Estimates for ideal, clean interfaces

When cubic thorium(IV) phosphide (110) deposited on cubic potassium chloride (110) is calculated with estimated r²SCAN+rVV10, the work of separation is 0.54 J/m².
When Pnma CaSnO3(100) on Fm-3m SrF2(110) is calculated with estimated r²SCAN+rVV10, the work of separation is 1.01 J/m².
When Pb(111) on LaScO3(010) (orthorhombic perovskite structure) is calculated with estimated r²SCAN+rVV10 (remark: this method failed a lab check: a work of adhesion's change between two substrates), the work of separation is 1 J/m².
We ran estimated r²SCAN+rVV10 on cubic Co2MnAl(111) deposited on monoclinic niobium triselenide (10-1) and found that its work of separation is 2.05 J/m².
We ran estimated r²SCAN+rVV10 on cubic niobium(100) deposited on cubic vanadium(100) and found that its work of separation is 4.31 J/m².
We ran estimated r²SCAN+rVV10 on cubic Co2FeAl(110) deposited on cubic V3Sb(110) and found that its work of separation is 5.02 J/m².
When hexagonal hafnium(0001) deposited on cubic TmTl(100) is calculated with estimated r²SCAN+rVV10, the work of separation is 3 J/m².
We ran estimated r²SCAN+rVV10 on P63/mmc C(0001) on P-3m1 Ge2Sb2Te5(0001) (remark: this method failed a lab check: work of separation) and found that its work of separation is 0.31 J/m².